Rough figures, taken from calculations and perturbed at random

1. monoclinic ZrO2, one Ge atom in place of a host Zr atom immediately neighbouring a single N atom replacing O: approximate HSE06 (remark: Ge_Zr–N_O(+5) has rearranged away from the named sites) +5/+4 ionization level above the VBM 0.88 eV